Machine-learning estimates for possibly hypothetical materials (not simulated directly):

When triclinic TaZn<sub>4</sub>Co<sub>2</sub>SbO<sub>12</sub> (No. 1) is calculated with ML-r²SCAN+U and HSE06, the magnitude of the hydrostatic piezoelectric coefficient d<sub>h</sub> is 4.52 pC/N. We ran ML-r²SCAN and HSE06 on hexagonal Ho<sub>3</sub>FeGaS<sub>7</sub> (No. 173) and found that its magnitude of the hydrostatic piezoelectric coefficient d<sub>h</sub> is 5.66 pC/N. We ran ML-DFT-r2SCAN on triclinic Ba<sub>3</sub>Sr<sub>2</sub>(BO<sub>3</sub>)<sub>3</sub>Cl (No. 1) and found that its magnitude of the hydrostatic piezoelectric coefficient d<sub>h</sub> is 1.05 pC/N. When rhombohedral GdBi<sub>2</sub>ScO<sub>6</sub> (No. 146) is calculated with ML-DFT-r2SCAN, the magnitude of the hydrostatic piezoelectric coefficient d<sub>h</sub> is 33.86 pC/N.